Approximate values from a learned model (not first-principles results).

compound, space group, system, functional, remark, result
interface between Sc(0001) and YF3(001) (β-YF3 structure), -, -, ML-r2SCAN+rVV10 with HSE06 band edges, -, φBn 2.7 eV
Hf4MnN2, Cmcm, -, ML-r2SCAN, -, ħω_p 2.6 eV
monoclinic LaBiS3, "P2_1/m, No. 11", -, ML-r2SCAN+rVV10, -, "κL (avg., isotopically pure, 300 K, r2SCAN-BTE) 1.9 W m-1 K-1"
orthorhombic CuZr2O5, "Cmcm, No. 63", -, ML-HSE06, -, predicted energy gap 3.4 eV
non-crystalline Al19Se81, -, -, ML-r2SCAN+rVV10, a learned potential made the glass, E_form -0.3 eV/atom
In0.3125Al0.6875As0.75Sb0.25/AlSb0.75As0.25 heterojunction grown on InP(110), -, -, ML-HSE06 + spin-orbit coupling, this method failed a lab check, valence band offset Ev(In0.3125Al0.6875As0.75Sb0.25) − Ev(AlAs0.25Sb0.75) -0.3 eV
interface between Ca(111) and Sb2O3(100) (valentinite structure), -, -, ML-r2SCAN+rVV10, this method failed a lab check, ideal work of separation 0.9 J/m²
cubic Hf6Ni16Ge7, "Fm-3m, No. 225", -, ML-r2SCAN, -, modulus of elasticity in shear 97 GPa
rhombohedral LaGa3, "R-3m, No. 166", "La–Ga exchange defect, charge: 0", ML-r2SCAN, -, antisite pair formation energy (nearby sites) 2.9 eV
tetragonal Ba16Sc7ZrMo8O48, "I4/mmm, No. 139", -, ML-r2SCAN+U, -, predicted energy gap 0.8 eV
a-SiO1.71N0.19/InSb, -, -, ML-r2SCAN with hybrid band edges, a learned potential made the glass; this method failed a lab check, electron tunneling barrier 4.7 eV
monoclinic Ba2SnTe2S2, "P2_1/m, No. 11", -, ML-r2SCAN+rVV10, without LO-TO splitting, highest optical phonon frequency at Γ 354 cm⁻¹
hexagonal La2Ti3O9, "P6_3/m, No. 176", -, ML-r2SCAN, -, compression modulus 90 GPa
trigonal Ag4NiSi2O7, "P31c, No. 159", -, ML-r2SCAN+U, -, predicted energy gap 0.9 eV
hexagonal Y3IrAg2In3(10-11) surface, "P-62m, No. 189", -, ML-RPBE, -, RPBE-calculated hydrogen adsorption energy ΔE_H* -0.6 eV
tetragonal La2Ni4AlP3, "P-4m2, No. 115", -, ML-r2SCAN, -, predicted energy gap 0.0 eV
rhombohedral Au4PCl, "R-3m, No. 166", -, ML-r2SCAN+rVV10, without LO-TO splitting, highest optical phonon frequency at Γ 359 cm⁻¹
orthorhombic CuAg5Zn2, "Amm2, No. 38", -, ML-r2SCAN, -, predicted energy gap 0.0 eV
Ba2Ca2Al6ZnAu6, R-3c, -, ML-r2SCAN, -, predicted energy gap 0.0 eV
RbAu3S2, P-3m1, (01-12) surface, ML-r2SCAN, -, E_surf 0.2 J/m²
cubic La3Ag3Bi4, "I-43d, No. 220", "Bi–La exchange defect, charge: 0", ML-r2SCAN+rVV10, -, antisite pair formation energy (nearby sites) 3.7 eV
monoclinic Ca3Zr2Si4O14, "C2/c, No. 15", -, ML-r2SCAN+U, -, effective hole mass 5 m₀
Ba6La2Zn3Ga2Sn6, I4mm, -, ML-r2SCAN, -, ħω_p 1.7 eV
CrS2, P-3m1, -, ML-r2SCAN+rVV10, -, formation energy -0.8 eV/atom
double-layer LaS, -, -, ML-r2SCAN+rVV10, this method failed a lab check, W_sep 0.35 J/m²
orthorhombic BaSrHgGe, "Imma, No. 74", -, ML-r2SCAN, -, formation energy -0.6 eV/atom
orthorhombic CrRu6Si5, "Cmmm, No. 65", -, ML-r2SCAN, -, compression modulus 276 GPa
monoclinic indium arsenate, "P2_1/c, No. 14", In-on-As antisite defect, ML-DD-RSH-CAM, further charges may be stable, acceptor ionization energy (0/-) 2.8 eV
orthorhombic TiTeF8, "Pbca, No. 61", -, ML-r2SCAN+rVV10, -, compression modulus 22 GPa
Ba2Bi2Se5, P-3m1, -, ML-HSE06, -, predicted energy gap 1.1 eV
Pd3B on CdTe(001), -, -, ML-r2SCAN, -, interfacial energy 0.6 J/m²
YB2(10-10) (P6/mmm) on Cs2S(100) (Pnma), -, -, ML-r2SCAN+rVV10 with HSE06 band edges, this method failed a lab check, φBn 2.1 eV